Q: What does ML-r²SCAN give for tetragonal AgZr₂Mg₂ (I4/mmm)?
A: The wavelength (dip in reflectance) is 497 nm.

Q: What does ML-r²SCAN give for HfZr12Zn3 (Fm-3m)?
A: The wavelength (dip in reflectance) is 457 nm.

Task: estimate the ML-r²SCAN result for La3NbPd12 (P4/mmm).
Answer: wavelength (dip in reflectance) 480 nm

Task: estimate the ML-r²SCAN result for cubic VCuZrMg (F4̄3m).
Answer: wavelength (dip in reflectance) 493 nm

Q: What does ML-r²SCAN give for orthorhombic Sc₂LaTe₄ (Cmcm)?
A: The wavelength (dip in reflectance) is 676 nm.

Q: What does ML-r²SCAN give for hexagonal SnZn (P6₃/mmc)?
A: The wavelength (dip in reflectance) is 544 nm.

Q: What does ML-r²SCAN give for SrMn2AgGe2 (P-6m2)?
A: The wavelength (dip in reflectance) is 514 nm.

Task: estimate the ML-r²SCAN result for TiPdPt (P4/nmm).
Answer: wavelength (dip in reflectance) 582 nm

Task: estimate the ML-r²SCAN result for LiPd6As (I4/mmm).
Answer: wavelength (dip in reflectance) 476 nm

Q: What does ML-r²SCAN give for tetragonal ordered Ba₀.₂₅Sr₀.₇₅Al₂Cu (P4̄2₁m)?
A: The wavelength (dip in reflectance) is 491 nm.

Q: What does ML-r²SCAN give for rhombohedral In₂RhBa₆C (R3̄)?
A: The wavelength (dip in reflectance) is 477 nm.

Task: estimate the ML-r²SCAN result for monoclinic Ni₃Fe₅Mg₃Er₆ (P2/m).
Answer: wavelength (dip in reflectance) 502 nm

Q: What does ML-r²SCAN+rVV10 give for monoclinic InSbTe₂ (P2₁/m)?
A: The wavelength (dip in reflectance) is 516 nm.

Task: estimate the ML-r²SCAN result for tetragonal TaSi₃SnIr₅ (P4̄m2).
Answer: wavelength (dip in reflectance) 638 nm

Task: estimate the ML-r²SCAN result for tetragonal Bi₃Al₄ScSr₂ (P4̄m2).
Answer: wavelength (dip in reflectance) 538 nm

Q: What does ML-r²SCAN give for orthorhombic Pd₂PtCa₃ (Cmmm)?
A: The wavelength (dip in reflectance) is 452 nm.

Q: What does ML-r²SCAN give for hexagonal GaZn₂Pt (P6₃/mmc)?
A: The wavelength (dip in reflectance) is 642 nm.

Task: estimate the ML-r²SCAN result for orthorhombic GaSnMgSc (Cmmm).
Answer: wavelength (dip in reflectance) 511 nm

Task: estimate the ML-r²SCAN result for tetragonal Cu₂BaSbAs (P4/nmm).
Answer: wavelength (dip in reflectance) 643 nm

Q: What does ML-r²SCAN give for orthorhombic Co₂YCa (Amm2)?
A: The wavelength (dip in reflectance) is 558 nm.

Task: estimate the ML-r²SCAN result for Sr3Mg (P4/mmm).
Answer: wavelength (dip in reflectance) 453 nm

Q: What does ML-r²SCAN give for tetragonal Ga₆Zn₂Al₁₀ScMg₆ (P4/mmm)?
A: The wavelength (dip in reflectance) is 597 nm.

Task: estimate the ML-r²SCAN+rVV10 result for CaAs (Pmmn).
Answer: wavelength (dip in reflectance) 485 nm

Q: What does ML-r²SCAN give for orthorhombic LaSiGa (Imma)?
A: The wavelength (dip in reflectance) is 459 nm.